Crystal & Space group & Case & Theory & Remark & Result \\
\hline
cadmium germanium phosphide & I-42d, no. 122 & Cd–Ge exchange defect, charge: 0 & ML-r2SCAN & - & formation energy of a pair of neighbouring anti-site defects 1.64 eV \\
Au1 Zn2 & R-3m, no. 166 & - & ML-r2SCAN & - & plasma frequency ω_p 8.20 eV \\
CsCl-type thorium monotelluride (110) deposited on trigonal hafnium disulfide (0001) & - & - & ML-r2SCAN+rVV10 & this method failed a lab check & work of separation per unit area 1.23 J m⁻² \\
As1 Bi3 Mg6 & Ia-3, no. 206 & Sn at the Mg position, at the allowed chemical potentials that minimize its formation energy & ML-r2SCAN with HSE06 band edges & further charges may be stable & formation energy for E_F in the middle of the band gap 1.09 eV \\
a-Si-Al-O-N (cation ratio Si:Al = 66:34, N/(N+O) = 0.72) & - & - & ML-r2SCAN+rVV10 & a learned potential made the glass & mass density (ρ) 3.00 g/cm³ \\
silver(111) on yttrium tantalate (010) & - & - & ML-r2SCAN+rVV10 & this method failed a lab check & interface separation energy 0.52 J m⁻² \\
Na2NiVF7 & Imma & - & ML-r2SCAN+U & - & effective mass of a hole (m*_h) 18.5 m₀ \\
Ca2 H2 Os1 & I4/mmm, no. 139 & - & ML-r2SCAN & - & compression modulus 53 GPa \\
SrTm2O4 & Pnma & (100) surface, from the bulk band edges & ML-HSE06 & 4f levels left out & ionisation energy 4.40 eV \\
amorphous B0.5Sr0.5O0.91N0.23 on GaN & - & - & ML-r2SCAN with hybrid band edges & a learned potential made the glass; this method failed a lab check & electron tunneling barrier 2.06 eV \\
Hf25 Te52 & P-3, no. 147 & - & ML-HSE06 & - & predicted energy gap 0.00 eV \\
MgLa2Co2O6 & I4/mmm & neutral La vacancy, La-rich & ML-r2SCAN & - & E_form 8.55 eV \\
Cu15 Ni3 Sn2 & P2_1/m, no. 11 & - & ML-r2SCAN & - & predicted energy gap 0.00 eV \\
Ba1 K1 O4 Ta1 & I4mm, no. 107 & native O interstitial, at the allowed chemical potentials that minimize its formation energy & ML-r2SCAN with HSE06 band edges & further charges may be stable & formation energy for E_F in the middle of the band gap 1.97 eV \\
B2 Ge1 V5 & I4/mcm, no. 140 & - & ML-r2SCAN & - & shear elastic modulus 175 GPa \\
Ge/Si0.5625Ge0.4375 on Si0.75Ge0.25(001) & - & - & ML-HSE06 + spin-orbit coupling & this method failed a lab check & E_v(first layer) - E_v(second layer) 0.61 eV \\